Estimated by a model fitted to DFT

compound, symmetry, case, functional, remark, result
4H-SiC, P63mc, As on Si's site next to interstitial Li, surrogate HSE06, shallow levels aren't counted, transition level below conduction band (+2/0) 0.73 eV
monoclinic zirconium dioxide, -, As(O)–Y(Zr) pair, ML-predicted HSE06, shallow levels aren't counted, transition level below conduction band (0/-2) 2.47 eV
baddeleyite-type hafnia, -, Nb(Hf)–Naᵢ pair, ML-estimated HSE06, shallow levels aren't counted, transition level below conduction band (0/-1) 0.05 eV
alpha-quartz silicon dioxide, P3₂21, Zn(Si)–Hᵢ pair, ML-HSE06, shallow levels aren't counted, transition level below conduction band (-1/-3) 0.28 eV